Properties predicted by machine learning for real and hypothetical materials (not calculations).

## W₀.₈₅Ir₀.₁₅ glass
ML-r²SCAN results
remark: a learned potential made the glass
E_form: 0.29 eV/atom

## Hf₀.₆₃Ta₀.₃₇O₂.₁₉ glass
ML-r2SCAN+rVV10 results
remark: a learned potential made the glass
E_form: -3.46 eV/atom

## Bi₀.₇₁Y₀.₂₉Ox glass
ML-r2SCAN+rVV10 results
remark: a learned potential made the glass
E_form: -2.02 eV/atom

## 54.9SiO₂-30.9SrO-14.3Al₂O₃ glass (mol%)
ML-r2SCAN+rVV10 results
remark: a learned potential made the glass
E_form: -3.18 eV/atom

## Cu₀.₅₉Mo₀.₄₁ glass
ML-r²SCAN results
remark: a learned potential made the glass
E_form: 0.29 eV/atom

## Hf₀.₆₃Y₀.₃₇O₁.₈₁ glass
ML-r2SCAN+rVV10 results
remark: a learned potential made the glass
E_form: -3.77 eV/atom

## tantalum aluminum oxynitride glass (Ta₀.₆₃Al₀.₃₇O₀.₆₁₈N₁.₀₀₈)
ML-r2SCAN+rVV10 results
remark: a learned potential made the glass
E_form: -1.96 eV/atom

## Co₀.₄₈Fe₀.₃₇Ta₀.₁₅ glass
ML-r²SCAN results
remark: a learned potential made the glass
E_form: 0.07 eV/atom

## Ni₀.₇₈Al₀.₁₃Cu₀.₀₉ glass
ML-r²SCAN results
remark: a learned potential made the glass
E_form: -0.05 eV/atom

## Ti₀.₆₆Ca₀.₂₄Bi₀.₁O₁.₇₁ glass
ML-r2SCAN+rVV10 results
remark: a learned potential made the glass
E_form: -3.19 eV/atom

## amorphous Co40Ni48Si12
ML-r²SCAN results
remark: a learned potential made the glass
E_form: -0.04 eV/atom

## Ti₀.₆₅Zr₀.₃Ge₀.₀₅Ox glass
ML-r2SCAN+rVV10 results
remark: a learned potential made the glass
E_form: -3.34 eV/atom

## Zn₀.₄₇Ga₀.₂₃Sn₀.₁₆Al₀.₁₄O₁.₃₄ glass
ML-r2SCAN+rVV10 results
remark: a learned potential made the glass
E_form: -1.95 eV/atom

## Hf₀.₆₆Ba₀.₁₃Zr₀.₁₃Si₀.₀₈O₁.₈₇ glass
ML-r2SCAN+rVV10 results
remark: a learned potential made the glass
E_form: -3.63 eV/atom

## silicon tantalum oxynitride glass (Si₀.₆₂Ta₀.₃₈O₁.₈₄₇N₀.₂₂₈)
ML-r2SCAN+rVV10 results
remark: a learned potential made the glass
E_form: -2.73 eV/atom

## amorphous Sn47Sb25Zn18Ge10 oxide
ML-r2SCAN+rVV10 results
remark: a learned potential made the glass
E_form: -1.67 eV/atom

## Hf₀.₅₆Ga₀.₄₄O₁.₇₈ glass
ML-r2SCAN+rVV10 results
remark: a learned potential made the glass
E_form: -3.03 eV/atom

## Ba₀.₇₁Ti₀.₁₉Si₀.₁O₁.₂₉ glass
ML-r2SCAN+rVV10 results
remark: a learned potential made the glass
E_form: -3.18 eV/atom

## amorphous Si75H25 at 1.818 g/cm³
ML-r2SCAN+rVV10 results
remark: a learned potential made the glass
E_form: 0.24 eV/atom

## silicon zirconium oxynitride glass (Si₀.₅₂Zr₀.₄₈O₁.₂₁₇N₀.₅₂₂)
ML-r2SCAN+rVV10 results
remark: a learned potential made the glass
E_form: -2.65 eV/atom

## amorphous Si78Mg22 oxynitride with 65% N
ML-r2SCAN+rVV10 results
remark: a learned potential made the glass
E_form: -1.71 eV/atom

## silicon strontium magnesium aluminum oxynitride glass (Si₀.₄₃Sr₀.₂₃Mg₀.₁₈Al₀.₁₆O₀.₆₉₃N₀.₅₄₅)
ML-r2SCAN+rVV10 results
remark: a learned potential made the glass
E_form: -2.26 eV/atom

## Si₀.₆₆Te₀.₃₄ glass
ML-r2SCAN+rVV10 results
remark: a learned potential made the glass
E_form: 0.12 eV/atom

## Si₀.₅₃B₀.₄₃K₀.₀₄O₁.₇₃ glass
ML-r2SCAN+rVV10 results
remark: a learned potential made the glass
E_form: -2.79 eV/atom